Estimated by a model fitted to DFT

When Sc3InN (100)/HfN (100) is calculated with surrogate r²SCAN+rVV10, the ideal work of separation (W_sep) is 3.84 J/m^2.
When P6/mmm TiB2(10-11) on C2/c VS4(010) is calculated with surrogate r²SCAN+rVV10 (remark: this method failed a lab check: work of separation), the ideal work of separation (W_sep) is 1.25 J/m^2.
When Fm-3m CaF2(110) on Fm-3m Xe(110) is calculated with surrogate r²SCAN+rVV10, the ideal work of separation (W_sep) is 0.13 J/m^2.
When P6/mmm SrAg5(11-21) on I4/mcm Nb5Ge3(110) is calculated with surrogate r²SCAN+rVV10, the ideal work of separation (W_sep) is 2.38 J/m^2.
We ran surrogate r²SCAN+rVV10 on YIr2 (111)/Hf5Si3 (0001) and found that its ideal work of separation (W_sep) is 4.78 J/m^2.
When MgGeP2 (001)/In4Se3 (010) is calculated with surrogate r²SCAN+rVV10, the ideal work of separation (W_sep) is 0.6 J/m^2.
We ran surrogate r²SCAN+rVV10 on Sm (0001)/Nd (0001) and found that its ideal work of separation (W_sep) is 1.93 J/m^2.
We ran surrogate r²SCAN+rVV10 on Ti5Se4 (100)/hexagonal NbN (10-10) and found that its ideal work of separation (W_sep) is 0.74 J/m^2.
We ran surrogate r²SCAN+rVV10 on Fm-3m Th(111) on P42/mnm Ti2N(111) and found that its ideal work of separation (W_sep) is 2.89 J/m^2.
We ran surrogate r²SCAN+rVV10 on Pnnm CuSe2(010) on F-43m InP(110) (remark: this method failed a lab check: work of separation) and found that its ideal work of separation (W_sep) is 0.49 J/m^2.
We ran surrogate r²SCAN+rVV10 on BaMoO3 (111)/BaBr2 (001) (remark: this method failed a lab check: work of separation) and found that its ideal work of separation (W_sep) is 0.94 J/m^2.
We ran surrogate r²SCAN+rVV10 on Li2Te (110)/rhombohedral BaTiO3 (11-20) and found that its ideal work of separation (W_sep) is 0.82 J/m^2.
We ran surrogate r²SCAN+rVV10 on ScS (100)/monoclinic HfZrO4 (001) [ferroelectric hafnia (100)] (remark: this method failed a lab check: work of separation) and found that its ideal work of separation (W_sep) is 1.92 J/m^2.
When β-W (110)/Rb2PbCl6 (110) is calculated with surrogate r²SCAN+rVV10 (remark: this method failed a lab check: work of separation), the ideal work of separation (W_sep) is 1.96 J/m^2.
We ran surrogate r²SCAN+rVV10 on Ta2Se (001)/Ca (111) and found that its ideal work of separation (W_sep) is 1.36 J/m^2.
We ran surrogate r²SCAN+rVV10 on V(110) on TiO2(001) (brookite structure) (remark: this method failed a lab check: a work of adhesion's change between two substrates) and found that its separation work is 2.86 J/m^2.